Machine-learning estimates, not calculations

Q: What does ML-predicted HSE06 give for nitrogen at the oxygen position next to a cobalt interstitial defect in ordered Hf0.5Zr0.5O2 (Pc) (ordered alloy)?
A: The binding energy (isolated defects minus complex) for n-type limit, E_F = E_c is 0.2 eV.

Q: What does ML-predicted HSE06 give for sodium at the hafnium position next to a cobalt interstitial defect in baddeleyite-type hafnium(IV) oxide?
A: The binding energy (isolated defects minus complex) for neutral defects is 7.07 eV.

Task: estimate the estimated HSE06 result for lithium at the gallium position next to phosphorus at the oxygen position in β-gallium sesquioxide (C2/m) (remark: shallow levels aren't counted).
Answer: charge-state transition level (-2/-3) referenced to the VBM 3.83 eV

Q: What does estimated HSE06 give for Te on O's site next to interstitial K in wurtzite ZnO (P63mc)?
A: The binding energy (isolated defects minus complex) for n-type limit, E_F = E_c is 0.21 eV.

Q: What does surrogate HSE06 give for calcium at the beryllium position next to a copper interstitial defect in wurtzite beryllium monoxide (P63mc) (remark: shallow levels aren't counted)?
A: The charge-state transition level (+1/-1) referenced to the VBM is 7.18 eV.

Q: What does estimated HSE06 give for Lu on Sn's site next to interstitial C in rutile SnO2 (P42/mnm) (remark: shallow levels aren't counted)?
A: The charge-state transition level (+3/+1) referenced to the VBM is 2.35 eV.

Q: What does estimated HSE06 give for beryllium at the germanium position next to a germanium vacancy in zinc-blende Si0.5Ge0.5 (ordered alloy) (remark: shallow levels aren't counted)?
A: The charge-state transition level (-2/-3) referenced to the VBM is 0.98 eV.

Task: estimate the ML-predicted HSE06 result for As on O's site next to Sc on Ce's site in ceria (CeO2) (Fm-3m) (remark: shallow levels aren't counted).
Answer: charge-state transition level (0/-2) referenced to the VBM 2.32 eV

Q: What does estimated r2SCAN give for As migration by the interstitial mechanism in AlN (P63mc) (wurtzite, charge +3)?
A: The migration barrier is 1.7 eV.

Task: estimate the ML-estimated HSE06 result for cobalt at the carbon position next to phosphorus at the silicon position in 3C-carborundum.
Answer: binding energy (isolated defects minus complex) for Co_{C}× + P_{Si}• -> (Co_{C}-P_{Si})• 0.82 eV

Q: What does surrogate r2SCAN give for diffusion of interstitial zinc in anatase titanium(IV) oxide (I41/amd) (q=+3)?
A: The migration barrier is 0.95 eV.

Q: What does ML-predicted r2SCAN give for diffusion of interstitial sulfur in corundum aluminum(III) oxide (R-3c) (q=0)?
A: The migration barrier is 1.47 eV.

Q: What does ML-HSE06 give for diffusion of interstitial manganese in β-trisilicon tetranitride (P63/m) (q=+3)?
A: The migration barrier is 0.44 eV.

Q: What does surrogate HSE06 give for selenium at the oxygen position next to zinc at the silicon position in sinoite (disilicon dinitride oxide) (remark: shallow levels aren't counted)?
A: The charge-state transition level (+1/0) under the CBM is 5.27 eV.

Q: What does surrogate HSE06 give for aluminum at a substitutional site next to cobalt at a substitutional site in C (carbon) (Fd-3m)?
A: The binding energy (isolated defects minus complex) for Al_{C}× + Co_{C}•• -> (Al_{C}-Co_{C})•• is 3.01 eV.

Q: What does ML-predicted HSE06 give for a manganese interstitial defect next to a manganese interstitial defect in diamond cubic elemental silicon (Fd-3m)?
A: The binding energy (isolated defects minus complex) for neutral defects is 1.13 eV.